Output of a DFT surrogate for possibly hypothetical materials (not simulated directly).

Q: What does ML-r²SCAN+rVV10 shifted to the HSE06 gap give for Ba3SnAs4 (space group Pnma)?
A: The ideal solar cell efficiency for a 0.5 μm thick absorber with direct absorption only is 29.7 %.

Q: What does ML-r2SCAN give for CoHfRu4 (space group #216)?
A: The net magnetic moment μ is 0.143 μ_B/atom.

Q: What does ML-r2SCAN give for Ag2MgPd (space group #123)?
A: The N(E_F) is 0.212 per eV per atom.

Q: What does ML-r2SCAN give for Ba8Ca7PbZn (space group #51)?
A: The bandwidth of hyperbolic dispersion is 0.000 eV.

Task: estimate the ML-r²SCAN+rVV10 result for CdHg2Te4Zn (space group #121).
Answer: m_e* along c 0.055 m0

Task: estimate the ML-r2SCAN result for RhTi2W2 (space group #139).
Answer: average interband ε₂ between 800 and 2500 nm 50.0

Task: estimate the ML-r²SCAN+rVV10 with HSE06 band edges result for P4/mmm TiAlN2(001) [rock salt (100)] on Ia-3 Sc2O3(100) (remark: this method failed a lab check).
Answer: p-SBH 4.70 eV

Task: estimate the ML-r²SCAN+U result for F7K3Mn (space group #127).
Answer: hole eff. mass (ab plane) 13.6 m0

Q: What does ML-r2SCAN give for HfPt6Zr (space group P4/mmm)?
A: The R(650 nm) is 57.7 %.

Q: What does ML-r2SCAN give for Ag5InSc4 (space group #123)?
A: The root-mean-square Fermi velocity is 4.83 ×10⁵ m/s.

Task: estimate the ML-r²SCAN+rVV10 result for Mo(110) on TiSi2(111) (C54 structure) (remark: this method failed a lab check).
Answer: adhesion energy W_ad (capped at twice the metal's surface energy) 4.25 J m-2

Q: What does ML-r²SCAN+rVV10 and r²SCAN give for Mg4Hg5GeTe7Se2 (space group Ama2)?
A: The maximum longitudinal piezoelectric modulus e is 0.26 C/m².

Q: What does ML-r²SCAN+rVV10 shifted to the HSE06 gap give for Cl8Cs3Os2 (space group #2)?
A: The α_dir(589 nm) is 0.6 per μm.

Q: What does ML-r2SCAN give for HfInMnZr (space group #99)?
A: The absorptive part of the interband relative permittivity at 5 eV is 9.6.

Q: What does ML-r2SCAN give for Al2DyHf3Se3Si2 (space group #1) (remark: probably metallic, and in good metals electrons carry most of the heat)?
A: The minimal lattice thermal conductivity (k_min) is 0.767 W/m-K.

Q: What does ML-r2SCAN give for ClCu6InO8 (space group #225)?
A: The volume magnetization μ_0M is 0.132 T.